Nb2SnP3 (#115) was studied in ML-r²SCAN, where its reflectance (dip in reflectance) equals 44.7 %.